Surrogate-model predictions

rutile TiO2, complex of a rhenium atom occupying a titanium site and a V_Ti vacancy by ML-predicted HSE06 (remark: shallow levels aren't counted) -> position of the -3/-4 level above the VBM 3.12 eV
wurtzite GaN in P63mc, Hf on Ga's site next to W on Ga's site by estimated HSE06 (remark: shallow levels aren't counted) -> ε(+1/0) above the valence band maximum 3.07 eV